A fitted model's guesses for real and hypothetical materials (not first-principles results).

1. W$_{2}$Fe$_{2}$O$_{9}$ (No. 164): ML-hybrid DFT (HSE06) ε$_{∞}$ 4.09
2. TaAlBa$_{2}$O$_{6}$ (No. 65): ML-DFT (r2SCAN) ε$_{∞}$ 4.36
3. Zn$_{2}$MgSe$_{3}$ (No. 9): ML-hybrid DFT (HSE06) ε$_{∞}$ 5.35
4. ThAlK$_{3}$O$_{5}$ (No. 1): ML-hybrid DFT (HSE06) ε$_{∞}$ 2.82
5. CoTl$_{4}$I$_{6}$ (No. 128): ML-r²SCAN and r²SCAN+rVV10 ε$_{∞}$ 6.25
6. MoNb$_{3}$O$_{9}$F$_{3}$ (No. 113): ML-hybrid DFT (HSE06) ε$_{∞}$ 4.23
7. ReYO$_{3}$ (No. 15): ML-hybrid DFT (HSE06) ε$_{∞}$ 6.20
8. CaMnMo2O6 (Cmcm): ML-HSE06, on the structure from r²SCAN+U ε$_{∞}$ 5.22
9. BeLi$_{2}$SiC$_{2}$ (No. 122): ML-DFT (r2SCAN) ε$_{∞}$ 7.04
10. As$_{2}$Se$_{5}$ (No. 55): ML-hybrid DFT (HSE06) ε$_{∞}$ 6.70
11. InNaSe$_{2}$ (No. 166): ML-r²SCAN and HSE06 ε$_{∞}$ 6.28
12. CaLa2ZrO6 (R3): ML-DFT (r2SCAN) ε$_{∞}$ 4.15